{"compound": "Zn₃Al/Al₂O₃ interface", "method": "ML-r²SCAN", "remark": "a learned potential made the glass", "unrelaxed work of separation [J/m²]": 1.06}
{"compound": "Li₇N₂Br", "space_group": "R3m", "method": "ML-r²SCAN", "mean electron mass [m_e]": 0.37}
{"compound": "Nd₂SiO₄S", "space_group": "Pbcm", "method": "ML-r²SCAN", "mean electron mass [m_e]": 1.24}
{"compound": "Y₂MgMnO₆", "space_group": "C2/m", "system": "neutral V_O defect, O-rich", "method": "ML-r²SCAN", "defect formation energy [eV]": 4.29}
{"compound": "Fe₃Al(110) (Fm3̄m)/BAs(100) (F4̄3m), lattice match 4", "method": "ML-r2SCAN+rVV10 with HSE06 band edges", "remark": "this method failed a lab check", "electron barrier [eV]": 1.34}
{"compound": "Y₃NiAlS₇", "space_group": "P6₃", "system": "pair of Al_Ni and Ni_Al antisite defects, charge: 0", "method": "ML-r²SCAN", "energy to exchange two nearby atoms [eV]": 1.35}
{"compound": "La₄Tl₃(100) slab", "space_group": "I4̄3d", "method": "ML-GGA-PBEsol", "surface energy [J/m2]": 0.88}
{"compound": "TiSO₄(011) slab", "space_group": "P1̄", "system": "from the bulk band edges", "method": "ML-r2SCAN+rVV10", "ionization energy [eV]": 7.09}
{"compound": "a-Si₀.₆₅Ba₀.₃₅O₁.₃₅N₀.₂", "method": "ML-r2SCAN with HSE06's shift", "remark": "a learned potential made the glass; this method failed a lab check", "estimated Tauc gap [eV]": 5.34}
{"compound": "F-43m ZnS(100) on Fd-3m Si(111)", "method": "ML-r2SCAN+rVV10", "remark": "this method failed a lab check", "work of separation [J/m²]": 1.90}
{"compound": "MoB in contact with O-terminated diamond(001)", "method": "ML-r²SCAN", "interface energy [J/m²]": -0.93}
{"compound": "Co2PdPt", "space_group": "P4/nmm", "system": "(111) surface", "method": "ML-r²SCAN", "work function [eV]": 4.81}
{"compound": "Ti16Pd2Pt3Rh3", "space_group": "P-3m1", "method": "ML-r²SCAN", "estimated band gap [eV]": 0.00}
{"compound": "LaPdTl(101̄0) slab", "space_group": "P6̄2m", "method": "ML-r²SCAN", "work function [eV]": 3.15}
{"compound": "Ba₈SrAg₂", "space_group": "C2/m", "method": "ML-r²SCAN", "plasma frequency [eV]": 1.36}
{"compound": "Tl3LaPu2Te6", "space_group": "C2/m", "system": "La vacancy", "method": "ML-DD-RSH-CAM", "remark": "further charges may be stable", "transition level above valence band (0/-1) [eV]": 0.11}
{"compound": "a-HfO₂–B₂O₃–SiO₂ (67.4 mol% HfO₂, 12.4 mol% B₂O₃, 20.2 mol% SiO₂)", "method": "ML-r2SCAN+rVV10", "remark": "a learned potential made the glass", "formation energy [eV/atom]": -3.33}
{"compound": "Si0.125Ge0.8125Sn0.0625/In0.4375Ga0.5625P on GaAs0.625P0.375(001)", "method": "ML-HSE06 + SOC", "remark": "this method failed a lab check", "hole barrier from the first layer into the second [eV]": 1.08}
{"compound": "amorphous Zr57Ti32La11 oxide", "method": "ML-r²SCAN", "remark": "a learned potential made the glass", "static dielectric constant": 25.2}
{"compound": "CaLaPrO4", "space_group": "P21/c", "system": "at 300 K", "method": "ML-r²SCAN", "isotopically pure lattice thermal conductivity [W/(m K)]": 2.31}
{"compound": "La₄LuS₂(100) slab", "space_group": "Cmcm", "method": "ML-r²SCAN", "surface energy [J/m2]": 0.87}
{"compound": "In0.8125Ga0.1875As/In0.5Al0.3125Ga0.1875P on GaAs(001)", "method": "ML-HSE06 + SOC", "remark": "this method failed a lab check", "electron barrier from the first layer into the second [eV]": 0.84}
{"compound": "Rh₃Zn₇(311̄) slab", "space_group": "C2/m", "method": "ML-RPBE", "adsorption energy of CO by RPBE [eV]": -1.52}
{"compound": "YLaS3", "space_group": "Fddd", "system": "(101) surface", "method": "ML-r²SCAN", "ionization energy [eV]": 5.84}